# Values estimated by a neural network for real and hypothetical materials (not calculations)

Q: What does an ML model of a learned potential give for amorphous As80Se20?
A: The mass per unit volume is 4.50 g/cm^3.

Q: What does an ML model of a learned potential give for a-Si0.94La0.06O0.985N0.657?
A: The mass per unit volume is 2.91 g/cm^3.

Task: estimate the ML model of a learned potential result for amorphous Sb16As19Se65.
Answer: mass per unit volume 4.67 g/cm^3

Q: What does an ML model of a learned potential give for amorphous Al48Sc29Ta23 oxide?
A: The mass per unit volume is 4.74 g/cm^3.